Calculated results with some random noise added

4H-SiC, Al-on-Si substitution immediately neighbouring one Al atom in place of a host Si atom
functional: approximate HSE06
-1/-2 level relative to the VBM: 0.95 eV

β-Ga2O3, Ge occupying one Ga site as a nearest neighbour of a single Si atom replacing Ga
functional: approximate HSE06
remark: at or just beyond a band edge in HSE06
E(+2/0) − E_VBM: 4.16 eV